Machine-learning estimates, not calculations

With ML-estimated HSE06, we obtain for a complex of an In atom occupying an Al site and Ti replacing an Al atom in α-Al2O3 (remark: shallow levels aren't counted) a ε(0/-1) − E_V of 6.11 eV.
Calculations on Mg on Si's site next to interstitial F in 4H-SiC [P63mc] with surrogate HSE06 yield an energy gain upon Mg_Si(-2) + F_i(+1) → Mg_Si–F_i(-1) of 2.17 eV.
Calculations on Cu substituting for Hf in the first coordination shell of an interstitial O atom in monoclinic HfO2 with ML-estimated HSE06 yield a binding energy of the neutral pair of 1.54 eV.
With ML-predicted HSE06, we obtain for Mn on Ga's site next to P on N's site in α-GaN (remark: shallow levels aren't counted) a transition level above valence band (+2/+1) of 0.47 eV.
Calculations on Se on Si's site next to interstitial vanadium (V, which isn't a vacancy) in diamond cubic Si [Fd-3m] with ML-predicted DFT-HSE06 (remark: shallow levels aren't counted) yield a (0/+) donor level below the conduction band of 0.17 eV.
With estimated HSE06, we obtain for a B_W substitution next to a Ga_W substitution in 2H-WSe2 (remark: shallow levels aren't counted) a location of ε(0/-1) above the valence band edge of 0.36 eV.
Calculations on Sn substituting for Ga and F at an interstitial site side by side in monoclinic Ga2O3 with ML-estimated HSE06 yield a binding energy of the neutral pair of 3.43 eV.